Rough figures, taken from calculations and perturbed at random.

For Ag on Zn's site next to Ga on Zn's site in wurtzite ZnO (P63mc), the lowest energy found relative to the nearest pair (charge 0, 4.56 Å apart) at the approximate r²SCAN level of theory is about -0.1 eV.
Density functional theory with approximate r²SCAN puts the lowest energy found relative to the nearest pair (charge +1, 4.01 Å apart) for Bi on Ge's site next to Sn on Ge's site in diamond-cubic Ge (Fd-3m) at -0.3 eV.
For reference, the approximate r²SCAN lowest energy found relative to the nearest pair (charge +2, 4.56 Å apart) for the F-F pair (F$_{\mathrm{O}}$–F$_{\mathrm{O}}$) in rhombohedral LaAlO$_3$ (R$\bar{3}$c) is about -0.13 eV.
The entry for the F-Sn pair (F$_{\mathrm{O}}$–Sn$_{\mathrm{Hf}}$) in baddeleyite-type HfO$_2$ records the approximate r²SCAN lowest energy found relative to the nearest pair (charge +1, 3.57 Å apart) as about 0.03 eV.
Within the approximate r²SCAN approximation, the lowest energy found relative to the nearest pair (charge -3, 4.5 Å apart) for the Sc-vacancy pair (Sc$_{\mathrm{Ga}}$–V$_{\mathrm{Ga}}$) in wurtzite GaN (P6$_3$mc) (remark: Sc_Ga–v_Ga can rearrange into a lower defect) takes the value about 0.3 eV.
For the F-Zr pair (F$_{\mathrm{O}}$–Zr$_{\mathrm{Y}}$) in cubic Y$_2$O$_3$, the lowest energy found relative to the nearest pair (charge +2, 4.0 Å apart) at the approximate r²SCAN level of theory is about -0.07 eV.
At the approximate r²SCAN level, the lowest energy found relative to the nearest pair (charge 0, 3.74 Å apart) for the Al-P pair (Al$_{\mathrm{Ga}}$–P$_{\mathrm{N}}$) in wurtzite GaN (P6$_3$mc) is -0.2 eV.
For F on O's site next to N on O's site in anatase TiO2 (I41/amd), the approximate r²SCAN lowest energy found relative to the nearest pair (charge 0, 3.78 Å apart) is 0.24 eV.
Here the lowest energy found relative to the nearest pair (charge +1, 4.31 Å apart) for the Al-vacancy pair (Al$_{\mathrm{Zr}}$–V$_{\mathrm{O}}$) in baddeleyite (ZrO$_2$) is given by approximate r²SCAN as 0.92 eV.
Our approximate r²SCAN estimate of the lowest energy found relative to the nearest pair (charge +1, 3.22 Å apart) for the F-Ga pair (F$_{\mathrm{O}}$–Ga$_{\mathrm{Al}}$) in α-Al$_2$O$_3$ is 0.18 eV.
This section concerns the Mg-vacancy pair (Mg$_{\mathrm{Al}}$–V$_{\mathrm{O}}$) in corundum (Al$_2$O$_3$), whose lowest energy found relative to the nearest pair (charge +1, 3.22 Å apart) in approximate r²SCAN is about 0.63 eV.
